GaGeSbO₆ (#102) by ML-DD-r²SCANH with spin-orbit coupling → DD-r2SCANH minimum direct gap minus fundamental gap 0.00 eV
NpRb₂I₅Cl (#107) by ML-r²SCAN + SOC → band gap Eg including spin-orbit coupling (r2SCAN) 1.1 eV
TaCs₃S₄ (#62) by ML-r²SCAN+rVV10 shifted to the HSE06 gap → α_dir(589 nm) 0 per μm
In₆Tl₂Be₃BaTe₂S₁₂ (#166), at 300 K by ML-DFT-r2SCAN → percentage of κ_lat carried by phonon coherences 30
Rh₄LaP₁₂ (#204) by ML-DFT-r2SCAN → phonon free energy at 1000 K -271 meV per atom
COF₂ (#4) by ML-r²SCAN+rVV10 shifted to the HSE06 gap → energy at which direct absorption first reaches 10 per micrometre 9.5 eV
In₆Pd₄Ba (#187) by ML-DFT-r2SCAN → electrical resistivity times electron MFP 17 ×10⁻¹⁶ Ω m²
W₃Pb₄Sr₁₁N₁₂ (#146) by ML-r²SCAN + SOC → conduction-electron spin splitting 22 meV
HfFe₇Si₂W₁₇C (#1) by ML-DFT-r2SCAN → spectral width of the hyperbolic regime 0.00 eV
HoSb (#225) by ML-r²SCAN+rVV10 → electrical resistivity times electron MFP 64 ×10⁻¹⁶ Ω m²
In2Ga8As9P (P1) by ML-r²SCAN+rVV10 shifted to the HSE06 gap → Δn at 589 nm 0.022
InCo₂BiO₆ (#146), at 300 K by ML-r²SCAN+U → cutoff frequency for 50% of the phonon heat transport 51 cm⁻¹
Ca2Mg5P3N2 (I4/mmm) by ML-DFT-r2SCAN → reflectance (λ = 550 nm) 18 %
H₂₄C₂₀N₄Cl₂O₇ (#2) by ML-r²SCAN+rVV10 → atomic volume 9.4 Å3/atom
Al₂SrBa₂N₄ (#52) by ML-DFT-HSE06 → ρ 5.2 g cm⁻³
LaZrRh (P4/nmm) by ML-DFT-r2SCAN → minimum unscreened plasma energy over polarizations 4.3 eV
Sr₂Ge₃O₈ (#2) by ML-r²SCAN shifted to the HSE06 gap → ideal solar cell efficiency for a 0.5 μm thick absorber with direct absorption only 0 %
Ta₂Si(101) covered by Cu₃Au(100), fit 2 by ML-r²SCAN+rVV10 → V_CPD 0.6 eV
ReFeTe₄ (#10) by ML-DFT-r2SCAN → phonon band centre 136 cm⁻¹
Au₅Pt₅Zr₂Mg₄ (#123) by ML-DFT-r2SCAN → ratio of bulk modulus to shear modulus 3.0
GeN₂Te₂ (#166) by ML-r²SCAN+rVV10 → D(EF) 0.37 per eV per atom
CeP₂S₆ (#84) by ML-DFT-HSE06 → electronic polarizability volume 35 Å³ per formula unit
V₂PuSrO₈ (#12) by ML-DFT-r2SCAN → ρ 4.9 g cm⁻³
CoTa₃Ge₂C (#189) by ML-DFT-r2SCAN → elastic stiffness constant C44 143 GPa